Estimates, from a fitted model

Columns: ML-estimated workfunction [eV]; ML-estimated heat of formation [eV atom⁻¹]; ML-estimated Debye temperature [kelvins]; ML-estimated Young modulus [GPa]; ML-estimated average volume per atom [Å³]
LaO$_2$ | 4.0 -3.3 412 162 14.99
Nd$_{0.05}$Ce$_{0.95}$B$_{6.2}$ | 2.6 -0.54 675 280 10.10
As$_{0.9958}$Se$_{0.0042}$ (Cmce, #64) | 4.5 0.00 223 49.7 22.8
SnSe$_{1.4}$S$_{0.6}$ | 5.2 -0.46 193 49.0 25.0
RbEuAl3Cl12 | 4.6 -2.1 172 17.1 29.2
InSnH$_5$S$_3$N$_2$ | 4.9 -0.37 241 29.5 15.62
Ti0.97V0.03Ni3 | 5.1 -0.45 491 252 11.64
Nb5B3 | 4.0 -0.65 621 419 12.89